Machine-learning estimates, not calculations

Crystal; Space group; System; Method; Result
4H-silicon carbide; P63mc; F_i–Fe_i complex; estimated hybrid DFT (HSE06); association energy (neutral pair from neutral constituents, energy released on pairing) 3.09 eV
wurtzite GaN; P63mc; Mg on Ga's site next to W on Ga's site; estimated hybrid DFT (HSE06); association energy (neutral pair from neutral constituents, energy released on pairing) 3.34 eV
baddeleyite-type hafnium oxide; -; Cr_i–H_i complex; ML-estimated hybrid DFT (HSE06); association energy (Cr_i^{1-} + H_i^{1-} ⇌ (Cr_i–H_i)^{2-}, energy released on pairing) 0.09 eV